{"compound": "amorphous Ga40Zn30In30 oxide", "method": "ML-r2SCAN+rVV10", "remark": "a learned potential made the glass", "formation energy [eV/atom]": -1.81}